{"formula": "tetragonal LiGdSi2N4", "sg": "I-4", "case": "N_{i}", "xc": "ML-r²SCAN with HSE06 band edges", "remark": "further charges may be stable", "transition level below conduction band (+1/0) [eV]": 3.2}
{"formula": "orthorhombic YF3", "sg": "Pnma", "case": "S_{F}", "xc": "ML-r²SCAN with HSE06 band edges", "remark": "further charges may be stable", "transition level below conduction band (+1/0) [eV]": 6.6}
{"formula": "orthorhombic LaLuO3", "case": "Zr_{La}", "xc": "ML-DD-RSH-CAM", "remark": "further charges may be stable", "transition level below conduction band (+1/0) [eV]": 1.9}
{"formula": "triclinic ordered Hf0.25Zr0.75O2", "sg": "P1", "case": "Cl_{O}", "xc": "ML-r²SCAN with HSE06 band edges", "remark": "further charges may be stable", "transition level below conduction band (+1/0) [eV]": 0.6}
{"formula": "AgInCdSiTe4", "sg": "I-4", "case": "Sr on Ag's site", "xc": "ML-HSE06", "remark": "further charges may be stable", "transition level below conduction band (+1/0) [eV]": 0.0}
{"formula": "SrSnO3", "sg": "Pnma", "case": "Si on Sn's site", "xc": "ML-DD-RSH-CAM", "remark": "further charges may be stable", "transition level below conduction band (+1/0) [eV]": 3.1}
{"formula": "monoclinic ordered CuInTe1.5S0.5", "sg": "C2", "case": "Sn_{In}", "xc": "ML-DD-RSH-CAM", "remark": "further charges may be stable", "transition level below conduction band (+1/0) [eV]": 0.3}
{"formula": "orthorhombic Sr2FePdO5", "sg": "Cmc21", "case": "V_{Pd}", "xc": "ML-r²SCAN with HSE06 band edges", "remark": "further charges may be stable", "transition level below conduction band (+1/0) [eV]": 1.3}
{"formula": "monoclinic BaBi2O4", "sg": "C2/m", "case": "Cl_{O}", "xc": "ML-r²SCAN+rVV10 with HSE06 band edges", "remark": "further charges may be stable", "transition level below conduction band (+1/0) [eV]": 0.3}
{"formula": "KNaNiBF8", "sg": "C2/m", "case": "F on K's site", "xc": "ML-HSE06", "remark": "further charges may be stable", "transition level below conduction band (+1/0) [eV]": 2.9}
{"formula": "tetragonal AgCuCdSiSe4", "sg": "I-4", "case": "Cr_{Cu}", "xc": "ML-HSE06", "remark": "further charges may be stable", "transition level below conduction band (+1/0) [eV]": 0.4}
{"formula": "cubic ZnSe", "sg": "F-43m", "case": "Sc_{Zn}", "xc": "ML-HSE06", "remark": "further charges may be stable", "transition level below conduction band (+1/0) [eV]": 0.0}
{"formula": "orthorhombic Be2Te7Cl6", "sg": "Pnnm", "case": "H_{i}", "xc": "ML-r²SCAN+rVV10 with HSE06 band edges", "remark": "further charges may be stable", "transition level below conduction band (+1/0) [eV]": 0.9}
{"formula": "monoclinic Ti2Ir2GaAs", "sg": "Pm", "case": "V_{Ga}", "xc": "ML-HSE06", "remark": "further charges may be stable", "transition level below conduction band (+1/0) [eV]": 1.0}
{"formula": "trigonal Ca15PoS14", "sg": "P-3m1", "case": "Ta_{Po}", "xc": "ML-r²SCAN+rVV10 with HSE06 band edges", "remark": "further charges may be stable", "transition level below conduction band (+1/0) [eV]": 1.4}
{"formula": "monoclinic LaBi3Te6", "sg": "P21/m", "case": "Zr_{La}", "xc": "ML-r²SCAN+rVV10 with HSE06 band edges", "remark": "further charges may be stable", "transition level below conduction band (+1/0) [eV]": 0.2}
{"formula": "triclinic C6H6CdN10O2S", "sg": "P-1", "case": "O_{i}", "xc": "ML-r²SCAN with HSE06 band edges", "remark": "further charges may be stable", "transition level below conduction band (+1/0) [eV]": 3.6}
{"formula": "tetragonal ordered Mg0.2Hg0.8Te", "sg": "I-4m2", "case": "Te_{Hg}", "xc": "ML-HSE06", "remark": "further charges may be stable", "transition level below conduction band (+1/0) [eV]": 0.3}
{"formula": "monoclinic NH4GdP4O12", "sg": "C2/c", "case": "V_{Gd}", "xc": "ML-HSE06", "remark": "further charges may be stable", "transition level below conduction band (+1/0) [eV]": 5.7}
{"formula": "orthorhombic Dy3SbO6", "sg": "Cmc21", "case": "Sb_{i}", "xc": "ML-r²SCAN with HSE06 band edges", "remark": "further charges may be stable; 4f levels left out", "transition level below conduction band (+1/0) [eV]": 1.5}
{"formula": "monoclinic Ag6Zn3Sn3Se4S8", "sg": "Cm", "case": "N_{Sn}", "xc": "ML-HSE06", "remark": "further charges may be stable", "transition level below conduction band (+1/0) [eV]": 0.6}
{"formula": "orthorhombic ordered Hg0.5Mg0.5Se", "sg": "Pna21", "case": "Zn_{Mg}", "xc": "ML-r²SCAN with HSE06 band edges", "remark": "further charges may be stable", "transition level below conduction band (+1/0) [eV]": 1.8}
{"formula": "monoclinic Cu2ZnSiTe2S2", "sg": "C2", "case": "vanadium substituting for Si", "xc": "ML-r²SCAN with HSE06 band edges", "remark": "further charges may be stable", "transition level below conduction band (+1/0) [eV]": 1.7}
{"formula": "tetragonal Ag2MnGeS4", "sg": "I-42m", "case": "Mg_{Ag}", "xc": "ML-r²SCAN with HSE06 band edges", "remark": "further charges may be stable", "transition level below conduction band (+1/0) [eV]": 0.1}
{"formula": "cubic Cu6ZrWS8", "sg": "F-43m", "case": "Nb_{Zr}", "xc": "ML-r²SCAN with HSE06 band edges", "remark": "further charges may be stable", "transition level below conduction band (+1/0) [eV]": 0.9}
{"formula": "monoclinic BaMoO3(SeO3)", "sg": "P21/c", "case": "Y_{Ba}", "xc": "ML-r²SCAN with HSE06 band edges", "remark": "further charges may be stable", "transition level below conduction band (+1/0) [eV]": 1.2}
{"formula": "DyNiBi", "sg": "F-43m", "case": "S on Bi's site", "xc": "ML-HSE06", "remark": "further charges may be stable; 4f levels left out", "transition level below conduction band (+1/0) [eV]": 0.0}
{"formula": "triclinic Sc2Ge2Te5", "sg": "P1", "case": "F_{Te}", "xc": "ML-HSE06", "remark": "further charges may be stable", "transition level below conduction band (+1/0) [eV]": 0.0}
{"formula": "ZnF2", "sg": "P42/mnm", "case": "interstitial H", "xc": "ML-r²SCAN with HSE06 band edges", "remark": "further charges may be stable", "transition level below conduction band (+1/0) [eV]": 0.8}
{"formula": "rhombohedral YOF", "sg": "R-3m", "case": "V_{F}", "xc": "ML-DD-RSH-CAM", "remark": "further charges may be stable", "transition level below conduction band (+1/0) [eV]": 2.1}
{"formula": "SiB2", "sg": "Ibam", "case": "Ga on B's site", "xc": "ML-r²SCAN+rVV10 with HSE06 band edges", "remark": "further charges may be stable", "transition level below conduction band (+1/0) [eV]": 1.3}
{"formula": "rhombohedral BeSi2S", "sg": "R3m", "case": "S_{Be}", "xc": "ML-HSE06", "remark": "further charges may be stable", "transition level below conduction band (+1/0) [eV]": 1.2}